Rough figures, taken from calculations and perturbed at random

Within approximate HSE06, Ca on Hf's site next to a vacancy of O in monoclinic HfO2 [P21/c] (remark: the host may rearrange around Ca_Hf–v_O(+2); a lower state of Ca_Hf–v_O(+2) may be missing; the host may rearrange around Ca_Hf(0)) is found to have a binding energy (positive if they attract) (Ca_Hf(0) + v_O(+2) → Ca_Hf–v_O(+2)) of 1 eV.